Learned estimates of DFT results for known or invented materials (not calculations).

Mg8Ni4C (#227), neutral magnesium vacancy, in the magnesium-rich limit by ML-r²SCAN -> defect formation energy 1.56 eV
In2GaAlSiTe4 (#1), neutral tellurium vacancy, in the tellurium-rich limit by ML-HSE -> defect formation energy 2.41 eV
Na2In2W3TeO16 (#2), neutral oxygen vacancy, in the oxygen-rich limit by ML-r²SCAN -> defect formation energy 2.06 eV
Sc4Al4Co5Ni (P-3), neutral Co vacancy, Co-rich by ML-r²SCAN -> defect formation energy 0.66 eV